Estimated by a model fitted to DFT

[surrogate HSE06] SiC (P63mc), interstitial Co atoms in the +2 charge state, 4H: migration barrier = 2.33 eV